Ag2CaSiO4 in P-42m was studied in ML-r²SCAN, where its total magnetic moment per atom equals 0.000 Bohr magnetons per atom. Within ML-HSE06, Ac2Ce2O7 in Fd-3m is found to have a density ρ of 7.58 g cm⁻³. Within ML-r2SCAN + SOC, silver(I) orthoborate in R-3c is found to have a linear spin-splitting coefficient for holes of 0.0000 eV Å. Within ML-r2SCAN+U, MgMn2P2O8 in P2_1/c is found to have a C13 of 57 GPa. Within ML-r²SCAN, FeAu6Ga5 in Immm is found to have a ferromagnetic stabilization energy relative to the lowest competing magnetic order of -16 meV per magnetic atom. InLiNaBr3 in P2_1/m was studied in ML-r2SCAN+rVV10, where its volume per atom equals 28.8 Å3/atom. Within ML-r²SCAN, MgAsGa in Pna21 is found to have a density ρ of 4.33 g cm⁻³. In6Pt4La in I-42m was studied in ML-r²SCAN, where its ratio of bulk modulus to shear modulus equals 2.06.